Output of a DFT surrogate (not first-principles results).

ordered ZnSe0.5S0.5 [No. 156], point defect Cl_i, optimal growth conditions for forming the defect
functional: ML-r2SCAN with HSE06 band edges
remark: further charges may be stable
formation energy with the Fermi level at midgap: 2.83 eV

Hf3Sc17C16 [No. 164]
functional: ML-r²SCAN
K0: 138 GPa

Mn2Bi2O7 [No. 63]
functional: ML-r2SCAN+U
electron band mass: 0.88 m_0

SnF3(110) covered by InP(110)
functional: ML-r2SCAN+rVV10 with HSE06 band edges
valence band discontinuity ΔEv (positive if higher in InP): 1.85 eV